Rough figures, taken from calculations and perturbed at random

approximate HSE06 gives a Ti_Hf-N_O pair in ferroelectric orthorhombic HfO2 a pair binding energy (positive = bound) for N_O⁻¹ + Ti_Hf⁻¹ -> (N_O-Ti_Hf)⁻² of -0.25 eV.